Properties predicted by machine learning for real and hypothetical materials (not simulated directly):

| Compound | Space group | Method | Result |
|---|---|---|---|
| DyLuAl3H3O9 | P21/m | ML-r²SCAN | mh* 3.5 mₑ |
| Ag2KCs3As2 | Pm | ML-r2SCAN+rVV10 | mh* 2.86 mₑ |
| C8H10F3N3O3 | P-1 | ML-r2SCAN+rVV10 | mh* 11.6 mₑ |
| RhCa2K3O6 | C2/m | ML-r2SCAN, without spin-orbit coupling, averaged at 300 K, over all directions | direction-averaged hole mass 7.6 mₑ |
| Ba2MgB2O6 | R-3m | ML-r²SCAN | mh* 1.63 mₑ |
| MoMg27CaO31 | Fm-3m | ML-r2SCAN+rVV10 | mh* 5.8 mₑ |
| SnAg2Br3Cl | Cm | ML-r2SCAN+rVV10 | mh* 0.93 mₑ |
| YTlCl4 | C2/c | ML-r2SCAN+rVV10 | mh* 1.53 mₑ |
| ZnBeRbKF6 | R3m | ML-r²SCAN | mh* 3.8 mₑ |
| Bi7AgFe2S6O11 | P-1 | ML-r²SCAN | mh* 2.88 mₑ |
| MgPdO3 | R-3 | ML-r²SCAN | mh* 3.4 mₑ |
| TlGaSe2 (thallium gallium diselenide) | I-4m2 | ML-r2SCAN+rVV10 | mh* 0.51 mₑ |
| Sr2MnTiO6 | P4/mmm | ML-r²SCAN | mh* 1.55 mₑ |
| C16H8Li2F4N2 | P-1 | ML-r2SCAN+rVV10 | mh* 7.5 mₑ |
| SrWO4 | Cmc21 | ML-r²SCAN | mh* 2.99 mₑ |
| TeAsH19C16O3 | P-1 | ML-r2SCAN+rVV10 | mh* 7.3 mₑ |